Rough figures, taken from calculations and perturbed at random.

Using approximate r²SCAN+rVV10 with HSE06 band edges, we find that the Φ_Bp for Pm-3m Ni3Si(100) on Pnma MoO3(100) (remark: this method failed a lab check: a barrier's change between two metals on one substrate) is about 3.10 eV.
Modelling the P-Al pair (P_Si–Al_Si) in zirconium silicate (ZrSiO4) (I4_1/amd, No. 141) with approximate HSE06 hybrid DFT, one finds that the metastable E_c − ε(0/−) is 0.30 eV.
Approximate HSE06 + spin-orbit coupling ΔΦ_Bn for sample 4 of silicon contacted by amorphous Co0.50Si0.50 with the Si atom at site 3 of plane 1 (adjacent to 3 Co and 2 Si) replaced by B: 0.22 eV.
The approximate r2SCAN meta-GGA functional places the impurity energy at the interface relative to the Si interior for Tl_Ge or Tl_Si at the Si0.75Ge0.25/Si(001) interface (0.84×10¹⁴/cm²) (remark: the alloy is an ordered stand-in) at about -0.1 eV.
Approximate r²SCAN+rVV10 with HSE06 band edges hole barrier from HfSe2 into PtSeS for a vertical PtSeS/HfSe2 heterostructure of monolayers (remark: this method failed a lab check: barrier for holes): about 0.9 eV.
Question: For the Na-C pair (Na_i–C_Si) in α-quartz silica (remark: C_Si–Na_i can rearrange into a lower defect), what is the binding energy (positive if bound) for E_F at the VBM in approximate HSE06 hybrid DFT? Answer: -0.4 eV.
